According to ML-r2SCAN, Sr₂Ag₃Ga₂ (P31m) has an interband ε_2 at 1.5 eV of 18.5.
According to ML-r2SCAN+rVV10 shifted to the HSE06 gap, Na₂ThSbSe₄ (P2/m) has an α_direct at λ = 589 nm of 3.1 per μm.